compound & space group & method & result \\
\hline
CuCoHf$_6$ & No. 139 & ML-r²SCAN & estimated E$_{gap}$ with SO coupling 0.00 eV \\
C$_6$H$_6$N$_2$O$_4$ & No. 7 & ML-r²SCAN+rVV10 & Debye temperature from the mean lattice vibrational frequency 2050 K \\